CdHg2Te3 in Imm2, (310) surface; ML-r²SCAN; γ_surf 0.20 J/m^2